According to ML-r2SCAN+rVV10, ML PtTe2/HfN (100) has a unrelaxed work of separation of 1.59 J/m².

According to ML-r2SCAN+rVV10, the (01-1) surface of Sr4ZrN4 (P-1) has a surface energy of 1.01 J/m².

According to ML-DFT (r2SCAN), BP (001) covered by PdCu has an interface energy of 0.63 J/m².

At the ML-r2SCAN+U level, monoclinic NiCaP4O12 (C2/c) shows a hole mass of 13.7 m_e.

At the ML-DFT (r2SCAN) level, rhombohedral Y5Ag3S4 (01-18) (R-3m) shows a surface energy of 0.73 J/m².

According to ML-r2SCAN with HSE06 band edges, N-terminated diamond (111) covered by RhGa (remark: this method failed a lab check) has an electron barrier of 0.72 eV.

According to ML-r2SCAN with HSE06's shift, melt-quenched amorphous Mg0.61Si0.39OxNy (N/(N+O) = 0.41) (remark: a learned potential made the glass; this method failed a lab check) has a predicted Tauc gap of 4.34 eV.

According to ML-r2SCAN+rVV10 with HSE06 band edges, Fm-3m CoSi2(111) on I4/mmm K2UO4(001) (remark: this method failed a lab check) has an electron barrier of 2.28 eV.

At the ML-r2SCAN with HSE06 band edges level, V3Pd on CdTe(001) (remark: this method failed a lab check) shows an electron barrier of 0.48 eV.

At the ML-r2SCAN+rVV10 level, Cd2SrB2S6 (C2/m) (remark: without LO-TO splitting) shows a highest zone-center phonon of 885 cm⁻¹.

At the ML-hybrid DFT (HSE06) level, an Al substitutional on Mg (Al_Mg) in monoclinic CdMg5O6 (C2/m) (remark: further charges may be stable) shows a transition level above valence band (+1/0) of 4.61 eV.

According to ML-hybrid DFT (HSE06), tetragonal Ta2MgCs2O7 (I4/mmm) has a predicted band gap of 3.57 eV.

According to ML-r2SCAN+rVV10 on a learned potential's paths, In vacancy diffusion in orthorhombic InSbS3 (Pnma) (ion charge: 3, path: the easiest) has a migration barrier of 1.21 eV.

At the ML-DFT (r2SCAN) level, tetragonal GaAgS2 (I-42d) (remark: without LO-TO splitting) shows a highest zone-center phonon of 361 cm⁻¹.

At the ML-DFT (r2SCAN) level, ZrMo2 on Ge(110) shows an interface energy of 0.05 J/m².

At the ML model of the study of adsorption in HSE06+D4 (starting from r2SCAN+rVV10's structures) level, monoclinic Nb2MnMg2O8 (010) (C2/c) shows an adsorption energy of H by HSE06+D4 of 0.38 eV.

At the ML-hybrid DFT (HSE06) level, a H interstitial defect (H_i) in monoclinic ScSe2 (C2/m) (remark: further charges may be stable) shows a transition level above valence band (+1/0) of 0.89 eV.

According to ML-DFT (r2SCAN), triclinic RhRuMoCo (110) (P-1) has a work function of 4.46 eV.

At the ML-r2SCAN+rVV10 with HSE06 band edges level, LaTe (100) [Fm-3m] on top of MgMoN2 (10-14) [P63/mmc] (remark: this method failed a lab check) shows an electron barrier of 1.08 eV.

At the ML-DFT (r2SCAN) level, Ti4SbN2S (P-6m2) shows a bulk modulus of 171 GPa.

According to ML-hybrid DFT (HSE06), monoclinic In6MnLi2Si3Te5 (100) (C2/m) (from the bulk band edges) has an ionization energy of 4.70 eV.

At the ML-DFT (r2SCAN) level, monoclinic Cu3Pu3Cs5Se2S9 (C2/c) (remark: without LO-TO splitting) shows a highest zone-center phonon of 331 cm⁻¹.

According to ML-r2SCAN+rVV10, the (121) surface of BeMgSn2As4 (I-4) has a surface energy of 0.89 J/m².

According to ML-DFT (r2SCAN), Hf8C3O4 (P4332) has a formation energy of -1.89 eV per atom.